Estimates for ideal, clean interfaces

Within estimated r2SCAN+rVV10, a hexagonal Mg (10-11)/cubic La (100) junction is found to have an interface separation energy of 1.52 J/m^2.